crystal & space group & case & theory & remark & result \\
\hline
amorphous Si$_{27}$La$_{7.6}$O$_{65.4}$ & - & - & ML-DFT (r2SCAN) & a learned potential made the glass & formation energy -3.09 eV per atom \\
AuInS$_{2}$ & Pc, #7 & temperature: 300 K & ML-DFT (r2SCAN) & - & monoisotopic lattice thermal conductivity 2.40 W/m-K \\